Formula & Space group & Functional & Remark & Predicted VBM–CBM gap [eV] \\
\hline
ErHI2 & R3m, #160 & ML-HSE06 & 4f levels left out & 3.68 \\
Ca3CdSe4 & I4/mmm & ML-DD-r2SCANH with spin-orbit coupling & - & 2.19 \\
double perovskite TaDySr$_{2}$O$_{6}$ & - & ML-HSE06 & 4f levels left out & 5.50 \\
Li$_{8}$MgBe$_{7}$P$_{8}$ (lithium magnesium beryllium phosphide) & P$\bar{3}$ & ML-HSE06 & - & 1.81 \\
NaN$_{6}$F$_{5}$ & Cmcm & ML-GW (G₀W₀@r2SCAN) & - & 9.36 \\
gallium oxyhydroxide & Pmn2$_{1}$ & ML-HSE06 & - & 5.34 \\
BaPb3O4 & P-3m1 & ML-HSE06 & - & 2.67 \\
MoYb$_{2}$Rb$_{2}$TeO$_{12}$ & C2 & ML-HSE06 & - & 3.90 \\
Ba2Y2O5 & C2/m & ML-HSE06 & - & 4.33 \\
Mg$_{4}$Ge$_{6}$Te$_{5}$S$_{5}$ & P6$_{3}$/mmc & ML-G0W0 with spin-orbit coupling & - & 1.08 \\
ZrSn2TeO8 & Pmn21 & ML-HSE06 & - & 2.77 \\
Sr4TeS3 & P3m1 & ML-G0W0 with spin-orbit coupling & - & 2.90 \\
Cu$_{2}$FeWO$_{4}$ (copper iron tungsten oxide) & P$\bar{3}$m1 & ML-HSE06 & - & 1.19 \\
BiTm$_{2}$Sm$_{2}$SbSe$_{2}$ & P4/mmm & ML-HSE06 & 4f levels left out & 0.00 \\
NaCu$_{7}$Ti$_{8}$Te$_{16}$ (sodium copper titanium telluride) & I$\bar{4}$ & ML-HSEsol & - & 0.85 \\
Ba$_{3}$Nb$_{2}$O$_{8}$ (barium niobium oxide) & C2/m & ML-DD-r2SCANH with spin-orbit coupling & - & 7.23 \\